Estimated by a model fitted to DFT

Formula & Symmetry & System & Theory & Pair binding energy (isolated defects minus complex) for Au_Si⁰ + Sn_C¹⁺ ⇌ (Au_Si–Sn_C)¹⁺ [eV] \\
\hline
4H-SiC & No. 186 & Au-Sn pair (AuSi–SnC) & ML-HSE06 hybrid DFT & 1.94 \\